Surrogate-model predictions

| formula | method | remark | work of interfacial separation [J/m^2] |
|---|---|---|---|
| orthorhombic chromium tetraboride (100) on cubic mercuric fluoride (100) | surrogate r²SCAN+rVV10 | this method failed a lab check: work of separation | 4 |
| cubic gold(111) on monoclinic bismuth diselenide (100) | surrogate r²SCAN+rVV10 | this method failed a lab check: work of separation | 0.8 |